Estimates from a network trained on simulations for materials that may not exist (not first-principles results).

* Rb3Co2As3 (P2_1/m, No. 11): ML-DFT-r2SCAN energy of formation -0.36 eV per atom